Learned estimates of DFT results for real and hypothetical materials (not first-principles results)

When CuMgPtO4 (space group Imma, #74) (at 300 K) is calculated with ML-r²SCAN, the median lifetime of heat-carrying phonons is 47 ps. We ran ML-r²SCAN on Mn3BCNCl2 (space group Pnma, #62) (at 300 K) and found that its median lifetime of heat-carrying phonons is 6.0 ps. When C5H8NO3PS (space group P21/c, #14) (at 300 K) is calculated with ML-r²SCAN, the median lifetime of heat-carrying phonons is 3.91 ps. We ran ML-r²SCAN on CaSc2SiO6 (space group R3, #146) (at 300 K) and found that its median lifetime of heat-carrying phonons is 7.0 ps. When Li8SiTe6 (space group P63cm, #185) (at 300 K) is calculated with ML-r²SCAN, the median lifetime of heat-carrying phonons is 24.0 ps. When yttrium selenide fluoride (YSeF) (space group P4/nmm, #129) (at 300 K) is calculated with ML-r²SCAN, the median lifetime of heat-carrying phonons is 4.2 ps. We ran ML-r2SCAN+rVV10 on MnIn2SeS3 (space group P1) (at 300 K) and found that its median lifetime of heat-carrying phonons is 37.4 ps. When Li2TiOS2 (space group P21/c, #14) (at 300 K) is calculated with ML-r²SCAN, the median lifetime of heat-carrying phonons is 4.7 ps. When Na3MoBr6 (space group P-31c, #163) (at 300 K) is calculated with ML-r2SCAN+U+rVV10, the median lifetime of heat-carrying phonons is 9.2 ps. When ScO(SbO3) (space group Pcca, #54) (at 300 K) is calculated with ML-r2SCAN+rVV10, the median lifetime of heat-carrying phonons is 14.9 ps. When Na4GePt2S2O14 (space group P-31c, #163) (at 300 K) is calculated with ML-r²SCAN, the median lifetime of heat-carrying phonons is 7.4 ps. We ran ML-r2SCAN+rVV10 on LiTl3Se2 (space group C2/m) (at 300 K) and found that its median lifetime of heat-carrying phonons is 6.9 ps.